Task: estimate the ML-r2SCAN+rVV10 result for Sr3Ca2ZnSn4Sb8 [No. 156].
Answer: free-carrier plasma frequency 1.1 eV

Q: What does ML-r2SCAN+rVV10 give for a (101) slab of WReAl2Ge2 [No. 99]?
A: The electron work function is 4.7 eV.

Task: estimate the ML-DFT-r2SCAN result for a (112) slab of YIrGa5 [No. 123].
Answer: electron work function 4.3 eV

Q: What does ML-DFT-HSE06 give for Ba2BiCoO5 [P-1]?
A: The ion-clamped dielectric constant is 4.3.

Task: estimate the ML-DFT (LDA) result for the (101) surface of Ta4B3 [I41/amd].
Answer: electron work function 4.3 eV

Task: estimate the ML-DFT-r2SCAN result for Tb2Hf3Co2 [No. 12].
Answer: free-carrier plasma frequency 2.3 eV

Task: estimate the ML-RPBE result for a (101) slab of Rh2FeIn [No. 123].
Answer: ΔE_N (RPBE) 0.3 eV

Task: estimate the ML-DFT-HSE06 result for Ag2Mg2US6 [No. 166].
Answer: predicted energy gap 1.4 eV